At the ML-r²SCAN level, the (10-11) surface of CaZrN2 (space group R-3m) shows an ionization potential (IP) of 3.0 eV.

At the ML-r2SCAN+rVV10 level, P4/mmm TiAl (101) on Fdd2 Ba3P4 (110) (remark: this method failed a lab check) shows an interface separation energy of 1.7 J/m2.

At the ML-r2SCAN+rVV10 with HSE06 band edges level, P63/mmc BN(0001) on P42/mnm MgSb2O6(100) shows a valence band step from MgSb2O6 to BN of 2.6 eV.

According to ML-DD-RSH-CAM, C on the P site in monoclinic FeP4 (space group P21/c) (remark: further charges may be stable) has a transition level ε(1−/0) measured from the VBM of 0.8 eV.

According to ML-r2SCAN+rVV10, melt-quenched amorphous (ZrO2)0.802(Ta2O5)0.108(La2O3)0.09 (remark: a learned potential made the glass) has a mass density of 6.2 g/cm3.

At the ML-r2SCAN with HSE06 band edges level, W5Si3 on 6H-SiC(0001) (remark: this method failed a lab check) shows a barrier height ΦBn of 1.1 eV.

At the ML-r²SCAN level, orthorhombic Ni2FeB3 (space group Cmcm) shows a plasma frequency of 3.0 eV.

At the ML-r²SCAN level, the interface between ZrRu and β-Ga2O3 (100) shows an energy per unit interface area of -2.1 J/m2.